C₂H₄O₂AsS (Pc) / ML-G0W0 with spin-orbit coupling / predicted band gap: 5.86 eV
HfBr₃ (P2₁/m) / ML-HSE06 / predicted band gap: 0.77 eV
NpCo₂O₅ (C2/c) / ML-HSE06 / predicted band gap: 2.76 eV
Sn₂Lu₂S₅ (P3̄m1) / ML-HSE06+D3 / predicted band gap: 1.26 eV